A fitted model's guesses for known or invented materials:

At the ML-r²SCAN level, Ag2F in P-3m1 shows a resistivity ρ at 300 K of 13.1 micro-ohm cm.
At the ML-r²SCAN with HSE06's shift level, a-HfNbAlOx (Hf:Nb:Al = 65:18:17) (remark: a learned potential made the glass; this method failed a lab check) shows a predicted E_Tauc of 4.40 eV.
At the ML-DD-RSH-CAM level, a strontium vacancy in rhombohedral Sr3Al2O6 (tristrontium aluminate) in R-3 (remark: further charges may be stable) shows a (0/-1) defect level above the top of the valence band of 2.04 eV.
At the ML-r²SCAN+rVV10 level, tungsten disilicide (110) covered by Pt3Sn(111) (remark: this method failed a lab check) shows an interfacial work of separation of 3.58 J/m2.
According to ML-HSE06, monoclinic CrCuF6·4H2O in P21/c has an electronic dielectric constant of 2.18.
At the ML-r²SCAN+rVV10 level, trigonal Ca2MnSiOs3W in P-3m1 shows a shear modulus of 58 GPa.
At the ML-r²SCAN level, the (100) surface of LaY31Sn12Se35 in Pm-3m shows a work function φ of 3.45 eV.
According to ML-r²SCAN, a-BiZnHfSnOx (Bi:Zn:Hf:Sn = 47:37:10:6) (remark: a learned potential made the glass) has a low-frequency dielectric constant of 21.3.
According to ML-HSE06, NaScP2S6 in P-1 has an electronic dielectric constant of 4.91.
At the ML-r²SCAN+rVV10 level, amorphous Si59La37Zr4 oxide (remark: a learned potential made the glass) shows a material density of 4.18 g/cm^3.
At the ML model of a dielectric-dependent hybrid + SOC level, the interface of LaGa0.5Y0.5O3 with La0.5Bi0.5ScO3, pseudomorphic on BaTiO3(001) (remark: this method failed a lab check) shows a valence-band offset (LaGa0.5Y0.5O3 minus La0.5Bi0.5ScO3) of -0.89 eV.
At the ML model of a learned potential level, a-Ge–Si–Te–Se (27 at.% Ge, 32 at.% Si, 24 at.% Te and 17 at.% Se) shows a mass density ρm of 4.27 g/cm^3.
At the ML-DD-r²SCANH with spin-orbit coupling level, rhombohedral ScYO3 in R-3 shows a predicted VBM–CBM gap of 7.46 eV.
At the ML-r²SCAN+rVV10 level, a-TiLaHfGaOx (Ti:La:Hf:Ga = 72:11:9:8) (remark: a learned potential made the glass) shows a per-atom formation energy of -3.34 eV per atom.
According to ML-r²SCAN, Zr4Sc2Zn14Ni7 in P4mm has a B0 of 125 GPa.
According to ML-r²SCAN, Li2NH2 in I4/mmm (remark: without LO-TO splitting) has an ω_max(Γ) of 3284 cm-1.